Estimates for ideal, clean interfaces

Calculations on a ZrN(100)/Ir2P(100) stack with estimated r2SCAN+rVV10 yield a work of separation of 3.9 J/m².

With estimated r2SCAN+rVV10, we obtain for a Zr3AlN(001)/Mo3B2(201) stack a work of separation of 3.8 J/m².

With estimated r2SCAN+rVV10, we obtain for P-6m2 NbN(10-10) on Fm-3m SnF3(100) (remark: this method failed a lab check: work of separation) a work of separation of 0.8 J/m².

With estimated r2SCAN+rVV10, we obtain for a LaSe(100)/GeS(100) stack (remark: this method failed a lab check: work of separation) a work of separation of 0.9 J/m².

With estimated r2SCAN+rVV10, we obtain for Pnma TiSi(210) on Fd-3m C(100) (remark: this method failed a lab check: work of separation) a work of separation of 3 J/m².

With estimated r2SCAN+rVV10, we obtain for a MoC(10-10)/Li2S(111) stack (remark: this method failed a lab check: work of separation) a work of separation of 0.7 J/m².

Calculations on a V(100)/CuTe(001) stack with estimated r2SCAN+rVV10 yield a work of separation of 2.2 J/m².

With estimated r2SCAN+rVV10, we obtain for Pnma MgB4(001) on Pnma GdAlO3(110) a work of separation of 2.2 J/m².

With estimated r2SCAN+rVV10, we obtain for P-3m1 BaMg2Sb2(0001) on P4/nmm LiOH(001) a work of separation of 0.5 J/m².

Calculations on Pm-3m Pd3Sn(100) on R-3m NaTmS2(10-14) with estimated r2SCAN+rVV10 (remark: this method failed a lab check: work of separation) yield a work of separation of 1.7 J/m².

With estimated r2SCAN+rVV10, we obtain for Pm-3m MgPd(100) on P-6m2 WC(10-10) a work of separation of 3.2 J/m².

Calculations on a Ti3InN(100)/Y5Si3(10-10) stack with estimated r2SCAN+rVV10 yield a work of separation of 2.8 J/m².

With estimated r2SCAN+rVV10, we obtain for a ZrW2(111)/TiIr3(110) stack a work of separation of 6 J/m².

With estimated r2SCAN+rVV10, we obtain for a RbSmO2(0001)/cubic ZrO2(111) stack a work of separation of 0.4 J/m².

With estimated r2SCAN+rVV10, we obtain for I41/a SrZnF4(001) on Fm-3m CaS(100) a work of separation of 1.1 J/m².

Calculations on Pm-3m LaPd3(111) on Pm-3m SrMg(100) with estimated r2SCAN+rVV10 yield a work of separation of 2 J/m².

Calculations on Pmmn Cu3Sn(100) on P212121 BaSiO3(001) with estimated r2SCAN+rVV10 (remark: this method failed a lab check: work of separation) yield a work of separation of 0.7 J/m².

Calculations on R-3 SbI3(0001) on Fm-3m GeTe(111) with estimated r2SCAN+rVV10 yield a work of separation of 0.3 J/m².

With estimated r2SCAN+rVV10, we obtain for a Si3Ge(112) [diamond structure (110)]/La2Hf2O7(110) stack a work of separation of 1.3 J/m².

With estimated r2SCAN+rVV10, we obtain for an Al(111)/KMgH3(100) stack (remark: this method failed a lab check: work of separation) a work of separation of 0.4 J/m².

Calculations on P63/mmc CrSb(10-10) on I4/m Nb21S8(100) with estimated r2SCAN+rVV10 yield a work of separation of 2.3 J/m².

Calculations on a TiRu(111)/PdHg(110) stack with estimated r2SCAN+rVV10 yield a work of separation of 2.9 J/m².

With estimated r2SCAN+rVV10, we obtain for a WTe2(001)/SrMg2Sb2(10-11) stack (remark: this method failed a lab check: work of separation) a work of separation of 0.3 J/m².

With estimated r2SCAN+rVV10, we obtain for Fm-3m Ag(100) on Pm-3m CuAu3(110) a work of separation of 2.4 J/m².